Predictions of a model fitted to DFT (not calculations):

ML-r²SCAN with HSE06 band edges run on Ca1 Hf2 O8 Te1 [Cmmm, #65], P replacing O (P_O) (remark: further charges may be stable) finished: (0/-) thermodynamic transition level above the valence band edge = 3.05 eV
ML-r²SCAN with HSE06 band edges run on CuInSiS4 [I-4], P on S's site (remark: further charges may be stable) finished: (0/-) thermodynamic transition level above the valence band edge = 1.41 eV
ML-r²SCAN+rVV10 with HSE06 band edges run on In4 Pu6 Sn2 Te26 Tl9 Y3 [C2/c, #15], Pu vacancy (V_Pu) (remark: further charges may be stable) finished: (0/-) thermodynamic transition level above the valence band edge = 0.05 eV
ML-r²SCAN with HSE06 band edges run on As3 Sb1 Si2 Zn2 [C2, #5], C replacing As (C_As) (remark: further charges may be stable) finished: (0/-) thermodynamic transition level above the valence band edge = 0.03 eV
ML-HSE06 run on Co1 Cr1 K1 Se3 [Cmm2, #35], Co vacancy (V_Co) (remark: further charges may be stable) finished: (0/-) thermodynamic transition level above the valence band edge = 0.60 eV
ML-DD-RSH-CAM run on C3 Si1 [Imma, #74], Al replacing Si (Al_Si) (remark: further charges may be stable) finished: (0/-) thermodynamic transition level above the valence band edge = 0.92 eV
ML-DD-RSH-CAM run on Cu2 Si1 Sr1 Te4 [I4̄2m, #121], Cu vacancy (V_Cu) (remark: further charges may be stable) finished: (0/-) thermodynamic transition level above the valence band edge = 0.01 eV
ML-r²SCAN with HSE06 band edges run on Ba1 Ga4 O7 [C2/c, #15], N replacing O (N_O) (remark: further charges may be stable) finished: (0/-) thermodynamic transition level above the valence band edge = 2.18 eV
ML-r²SCAN with HSE06 band edges run on N2 O6 Sr1 [Pa3̄, #205], Li replacing Sr (Li_Sr) (remark: further charges may be stable) finished: (0/-) thermodynamic transition level above the valence band edge = 2.16 eV
ML-HSE06 run on Se [R3̄, #148], Br on a lattice site (Br_Se) (remark: further charges may be stable) finished: (0/-) thermodynamic transition level above the valence band edge = 1.01 eV
ML-HSE06 run on Ag1 Al1 Te2 [P3₁, #144], antisite Te on the Ag sublattice (Te_Ag) (remark: further charges may be stable) finished: (0/-) thermodynamic transition level above the valence band edge = 0.83 eV
ML-HSE06 run on Ge1 O4 Si1 [Cmc2₁, #36], antisite Si on the O sublattice (Si_O) (remark: further charges may be stable) finished: (0/-) thermodynamic transition level above the valence band edge = 4.14 eV
ML-r²SCAN with HSE06 band edges run on I1 N1 Th1 [Pmmn, #59], S replacing I (S_I) (remark: further charges may be stable) finished: (0/-) thermodynamic transition level above the valence band edge = 0.96 eV
ML-r²SCAN with HSE06 band edges run on Hf2 N2 S1 [Immm, #71], P replacing S (P_S) (remark: further charges may be stable) finished: (0/-) thermodynamic transition level above the valence band edge = 0.82 eV
ML-r²SCAN+rVV10 with HSE06 band edges run on S3 Sn1 Zr1 [Pnma, #62], Nb replacing Zr (Nb_Zr) (remark: further charges may be stable) finished: (0/-) thermodynamic transition level above the valence band edge = 1.20 eV
ML-HSE06 run on inverse perovskite Sr₃GeO [Pnma, #62], N replacing O (N_O) (remark: further charges may be stable) finished: (0/-) thermodynamic transition level above the valence band edge = 0.00 eV
ML-HSE06 run on Ca2MgSi2O7 [P-421m], K on Ca's site (remark: further charges may be stable) finished: (0/-) thermodynamic transition level above the valence band edge = 0.75 eV
ML-r²SCAN with HSE06 band edges run on In2 O4 Sr1 [Pnma, #62], N replacing O (N_O) (remark: further charges may be stable) finished: (0/-) thermodynamic transition level above the valence band edge = 1.93 eV
ML-r²SCAN with HSE06 band edges run on Br4 Li2 Mg1 [Cmmm, #65], N replacing Br (N_Br) (remark: further charges may be stable) finished: (0/-) thermodynamic transition level above the valence band edge = 1.75 eV
ML-HSE06 run on Ag1 Ba1 Gd1 S3 [Cmcm, #63], antisite S on the Gd sublattice (S_Gd) (remark: further charges may be stable) finished: (0/-) thermodynamic transition level above the valence band edge = 0.84 eV
ML-r²SCAN+rVV10 with HSE06 band edges run on Au2 O7 S2 [Pba2, #32], Au self-interstitial (Auᵢ) (remark: further charges may be stable) finished: (0/-) thermodynamic transition level above the valence band edge = 2.39 eV
ML-PBE0 run on HfO2 [Pca21], La on Hf's site (remark: further charges may be stable) finished: (0/-) thermodynamic transition level above the valence band edge = 1.06 eV
ML-HSE06 run on K3NbSe4 [Pnma], W on Nb's site (remark: further charges may be stable) finished: (0/-) thermodynamic transition level above the valence band edge = 2.47 eV
ML-DD-RSH-CAM run on Ag2Ga2SeS3 [C2], Ag vacancy (remark: further charges may be stable) finished: (0/-) thermodynamic transition level above the valence band edge = 0.09 eV
ML-r²SCAN with HSE06 band edges run on Zr4Sb2O11 [C2/c], C on O's site (remark: further charges may be stable) finished: (0/-) thermodynamic transition level above the valence band edge = 1.84 eV
ML-r²SCAN+rVV10 with HSE06 band edges run on Nb2 S9 [P1̄, #2], Br replacing S (Br_S) (remark: further charges may be stable) finished: (0/-) thermodynamic transition level above the valence band edge = 0.56 eV
ML-HSE06 run on Ag2 Si1 Te4 Zn1 [I4̄, #82], Cu replacing Zn (Cu_Zn) (remark: further charges may be stable) finished: (0/-) thermodynamic transition level above the valence band edge = 0.10 eV
ML-HSE06 run on cubic potassium silver erbium chloride (K2AgErCl6) [Fm-3m], antisite Er on the Ag sublattice (remark: further charges may be stable; 4f levels left out) finished: (0/-) thermodynamic transition level above the valence band edge = 4.52 eV
ML-r²SCAN with HSE06 band edges run on As1 Ga1 S1 Zn1 [R3m, #160], F replacing S (F_S) (remark: further charges may be stable) finished: (0/-) thermodynamic transition level above the valence band edge = 1.22 eV
ML-HSE06 run on Ag2 Bi1 S4 Y1 [P2/m, #10], Ag vacancy (V_Ag) (remark: further charges may be stable) finished: (0/-) thermodynamic transition level above the valence band edge = 0.00 eV
ML-r²SCAN with HSE06 band edges run on F3 K1 Mg1 [Pm3̄m, #221], Se replacing F (Se_F) (remark: further charges may be stable) finished: (0/-) thermodynamic transition level above the valence band edge = 5.45 eV
ML-r²SCAN with HSE06 band edges run on LaBiNa2O2S2 [P-1], Cd on Bi's site (remark: further charges may be stable) finished: (0/-) thermodynamic transition level above the valence band edge = 0.71 eV